Machine-learning estimates, not calculations

Q: What does ML-r2SCAN+rVV10 give for fcc Pt(100) covered by tetragonal NbAs(001)?
A: The work of separation W_sep is 5.26 J m⁻².